1. tetragonal germanium dioxide (110) contacted by hexagonal strontium(0001): ML-r²SCAN+rVV10 with HSE06 band edges (remark: this method failed a lab check) barrier height Φ_Bn 0.00 eV
2. cubic lanthanum phosphide (100) contacted by face-centered cubic aluminum(110): ML-r²SCAN+rVV10 with HSE06 band edges (remark: this method failed a lab check) barrier height Φ_Bn -0.47 eV
3. cubic indium phosphide (110) contacted by trigonal tantalum hemicarbide (10-10), lattice match 2: ML-r²SCAN+rVV10 with HSE06 band edges (remark: this method failed a lab check) barrier height Φ_Bn 0.44 eV
4. orthorhombic perovskite barium titanate (100) contacted by tetragonal Y2BiO2(001): ML-r²SCAN+rVV10 with HSE06 band edges (remark: this method failed a lab check) barrier height Φ_Bn 0.10 eV
5. cubic ScNiSb(110) contacted by B1 terbium monotelluride (100): ML-r²SCAN+rVV10 with HSE06 band edges (remark: this method failed a lab check; 4f levels left out) barrier height Φ_Bn 0.29 eV
6. tetragonal bismuth oxyfluoride (001) contacted by CuAu-type NbIr(110), lattice match 2: ML-r²SCAN+rVV10 with HSE06 band edges (remark: this method failed a lab check) barrier height Φ_Bn 0.63 eV
7. cubic lead selenide (100) contacted by CuAu-I-type platinum manganese (001): ML-r²SCAN+rVV10 with HSE06 band edges (remark: this method failed a lab check) barrier height Φ_Bn -0.24 eV
8. tetragonal zinc diphosphide (001) contacted by tetragonal VNi3(101): ML-r²SCAN+rVV10 with HSE06 band edges (remark: this method failed a lab check) barrier height Φ_Bn 0.89 eV
9. cubic VFeSb(100) contacted by face-centered cubic palladium(100): ML-r²SCAN+rVV10 with HSE06 band edges (remark: this method failed a lab check) barrier height Φ_Bn 0.68 eV
10. t-ZrO2(101) contacted by hexagonal molybdenum phosphide (10-10): ML-r²SCAN+rVV10 with HSE06 band edges (remark: this method failed a lab check) barrier height Φ_Bn 1.91 eV
11. zinc-blende silver iodide (110) contacted by hexagonal Ru7B3(10-10): ML-r²SCAN+rVV10 with HSE06 band edges (remark: this method failed a lab check) barrier height Φ_Bn 0.90 eV
12. hexagonal gallium nitride (10-10) contacted by hexagonal cobalt(10-11), lattice match 3: ML-r²SCAN+rVV10 with HSE06 band edges (remark: this method failed a lab check) barrier height Φ_Bn 1.31 eV
13. Pnma IrSi(011) on I4/mmm BaO2(001): ML-r²SCAN+rVV10 with HSE06 band edges (remark: this method failed a lab check) barrier height Φ_Bn 2.42 eV
14. rhombohedral alumina(0001) contacted by cubic SrPd2(100): ML-r²SCAN+rVV10 with HSE06 band edges (remark: this method failed a lab check) barrier height Φ_Bn 3.16 eV
15. orthorhombic lanthanum yttrium oxide (100) contacted by fcc copper(111): ML-r²SCAN+rVV10 with HSE06 band edges (remark: this method failed a lab check) barrier height Φ_Bn 2.89 eV
16. orthorhombic calcium chloride (100) contacted by tetragonal ditantalum silicide (101): ML-r²SCAN+rVV10 with HSE06 band edges (remark: this method failed a lab check) barrier height Φ_Bn 2.42 eV